Machine-learning estimates, not calculations

Calculations on the (Vac_N + Co_i) complex in wurtzite AlN in P6_3mc with ML-estimated HSE06 (remark: shallow levels aren't counted) yield a transition level above valence band (+3/+2) of 0.97 eV. Calculations on the (Ba_Zr + Ta_Zr) complex in monoclinic ZrO2 with ML-estimated HSE06 yield a binding energy (positive if they attract) (Fermi level at the host's own trapped hole's level) of -0.1 eV. Calculations on the (Cl_C + S_C) complex in 4H-SiC with estimated HSE06 (remark: shallow levels aren't counted) yield a transition level above valence band (+4/+3) of 1.08 eV. With ML-HSE06, we obtain for Sc on Hf's site next to Si on Hf's site in monoclinic HfO2 in P21/c (remark: shallow levels aren't counted) a transition level below conduction band (0/-1) of 4.71 eV. With surrogate HSE06, we obtain for the (Be_i + Cu_i) complex in theta-Al2O3 (remark: shallow levels aren't counted) a transition level above valence band (+4/+3) of 1.44 eV. Calculations on the (Li_Si + Ni_i) complex in Si2N2O in Cmc2_1 with surrogate HSE06 yield a binding energy (positive if they attract) (Li_Si(-1) + Ni_i(+1) → Li_Si–Ni_i(0)) of 2.89 eV. Calculations on the (Vac_C + N_i) complex in diamond (C) with ML-estimated HSE06 yield a binding energy (positive if they attract) (v_C(0) + N_i(+1) → v_C–N_i(+1)) of 6.43 eV. With ML-HSE06, we obtain for a fluorine-on-oxygen substitution complexed with the vanadium interstitial in α-quartz SiO2 a binding energy (positive if they attract) (Fermi level at mid-gap) of 0.54 eV. With ML-estimated HSE06, we obtain for P on O's site next to interstitial Cl in rutile SnO2 in P42/mnm a binding energy (positive if they attract) (P_O(+5) + Cl_i(+1) → P_O–Cl_i(+6)) of -0.93 eV. With ML-predicted HSE06, we obtain for the (Cl_O + Li_Cu) complex in cuprite (Cu2O) (remark: shallow levels aren't counted) a transition level above valence band (+1/-1) of 1.36 eV. Calculations on the (B_Si + La_Si) complex in zircon-type HfSiO4 with ML-estimated HSE06 (remark: shallow levels aren't counted) yield a transition level above valence band (+2/+1) of 0.52 eV. With ML-estimated HSE06, we obtain for the (Ba_Ca + Cu_i) complex in cubic CaF2 a binding energy (positive if they attract) (Ba_Ca(0) + Cu_i(+1) → Ba_Ca–Cu_i(+1)) of 0.15 eV. Calculations on the (Be_Zr + S_O) complex in ordered Hf0.5Zr0.5O2 in Pc (alloy in an ordered configuration) with ML-estimated HSE06 (remark: shallow levels aren't counted) yield a transition level above valence band (+6/+4) of 0.79 eV. Calculations on the (Vac_O + Co_i) complex in A-La2O3 with estimated HSE06 yield a binding energy (positive if they attract) (between neutral defects) of 0.55 eV. Calculations on the (B_Ge + Pd_Ge) complex in zincblende Si0.5Ge0.5 (alloy in an ordered configuration) with ML-estimated HSE06 (remark: shallow levels aren't counted) yield a transition level above valence band (-1/-2) of 0.84 eV. Calculations on the (Mo_Ga + H_i) complex in β-Ga2O3 with ML-HSE06 yield a binding energy (positive if they attract) (Fermi level at the host's own trapped hole's level) of -0.99 eV. Calculations on the (F_N + W_Ga) complex in wurtzite GaN in P6_3mc with ML-estimated HSE06 yield a binding energy (positive if they attract) (F_N(+2) + W_Ga(+2) → F_N–W_Ga(+4)) of -1.8 eV. Calculations on the (S_P + Na_i) complex in zincblende InP in F-43m with surrogate HSE06 (remark: shallow levels aren't counted) yield a transition level above valence band (+2/0) of 1.32 eV. With ML-predicted HSE06, we obtain for the (As_O + Cl_O) complex in wurtzite BeO in P6_3mc a binding energy (positive if they attract) (As_O(+3) + Cl_O(+1) → As_O–Cl_O(+4)) of -1.13 eV. With surrogate HSE06, we obtain for F on S's site next to a vacancy of S in 2H-WS2 in P63/mmc a binding energy (positive if they attract) (Fermi level at mid-gap) of 0.28 eV. With ML-predicted HSE06, we obtain for the (Pd_Si + Ni_i) complex in diamond cubic Si a binding energy (positive if they attract) (Fermi level at the conduction band's bottom) of 0.53 eV. Calculations on the (Re_B + Vac_N) complex in BN in F-43m with surrogate HSE06 yield a binding energy (positive if they attract) (Fermi level at mid-gap) of 2.73 eV. With estimated HSE06, we obtain for the (B_Mg + Cl_O) complex in MgO (magnesium oxide) in Fm-3m a binding energy (positive if they attract) (Fermi level at the valence band's top) of 0.65 eV.